ML estimates for materials that may not exist (not first-principles results).

At the ML-r2SCAN+rVV10 with HSE06 band edges level, R-3m Y2C(0001) on Fm-3m CeO2(111) (remark: this method failed a lab check) shows an n-type Schottky barrier height of 0.73 eV. At the ML-r2SCAN+rVV10 with HSE06 band edges level, a monoclinic niobium diarsenide (001)/orthorhombic arsenic pentoxide (101) Schottky contact (remark: this method failed a lab check) shows an n-type Schottky barrier height of 0.28 eV. At the ML-r2SCAN+rVV10 with HSE06 band edges level, a trigonal Ti3O(0001)/rhombohedral bismuth triiodide (0001) Schottky contact (remark: this method failed a lab check) shows an n-type Schottky barrier height of 0.09 eV. According to ML-r2SCAN+rVV10 with HSE06 band edges, Fm-3m Co2FeAl(111) on F-43m YPtSb(110) (remark: this method failed a lab check) has an n-type Schottky barrier height of 0.69 eV. According to ML-r2SCAN+rVV10 with HSE06 band edges, an orthorhombic platinum silicide (100)/cubic calcium oxide (100) Schottky contact, coincidence cell 2 (remark: this method failed a lab check) has an n-type Schottky barrier height of 1.81 eV. At the ML-r2SCAN+rVV10 with HSE06 band edges level, a cubic zirconium dodecaboride (111)/trigonal BaMg2P2(0001) Schottky contact (remark: this method failed a lab check) shows an n-type Schottky barrier height of 0.34 eV. According to ML-r2SCAN+rVV10 with HSE06 band edges, a face-centered cubic palladium(100)/trigonal CaMg2Sb2(10-11) Schottky contact (remark: this method failed a lab check) has an n-type Schottky barrier height of 0.64 eV. According to ML-r2SCAN+rVV10 with HSE06 band edges, a tetragonal tin(100)/B3 beryllium telluride (110) Schottky contact (remark: this method failed a lab check) has an n-type Schottky barrier height of 1.58 eV. At the ML-r2SCAN+rVV10 with HSE06 band edges level, a β-Co(100)/orthorhombic SrCaSi(001) Schottky contact (remark: this method failed a lab check) shows an n-type Schottky barrier height of 0.43 eV. At the ML-r2SCAN+rVV10 with HSE06 band edges level, an orthorhombic Cu2SnTe3(010)/cubic cadmium selenide (110) Schottky contact, coincidence cell 3 (remark: this method failed a lab check) shows an n-type Schottky barrier height of 0.13 eV. According to ML-r2SCAN+rVV10 with HSE06 band edges, Cmcm ZrSi2(010) on R-3c LaAlO3(11-20) (remark: this method failed a lab check) has an n-type Schottky barrier height of 1.08 eV. According to ML-r2SCAN+rVV10 with HSE06 band edges, a cubic BaNbO3(100)/trigonal hafnium disulfide (0001) Schottky contact (remark: this method failed a lab check) has an n-type Schottky barrier height of 0.24 eV. At the ML-r2SCAN+rVV10 with HSE06 band edges level, a tetragonal dizirconium silicide (211)/B3 beryllium telluride (110) Schottky contact (remark: this method failed a lab check) shows an n-type Schottky barrier height of 1.13 eV. According to ML-r2SCAN+rVV10 with HSE06 band edges, I41md TaAs(101) on P-3m1 ZrSe2(0001), fit 2 (remark: this method failed a lab check) has an n-type Schottky barrier height of 0.16 eV. According to ML-r2SCAN+rVV10 with HSE06 band edges, a cubic PtAl(100)/rhombohedral molybdenum disulfide (0001) Schottky contact (remark: this method failed a lab check) has an n-type Schottky barrier height of 0.46 eV. At the ML-r2SCAN+rVV10 with HSE06 band edges level, Pm-3m Ni3Si(110) on Fm-3m BaSe(100) (remark: this method failed a lab check) shows an n-type Schottky barrier height of 0.59 eV.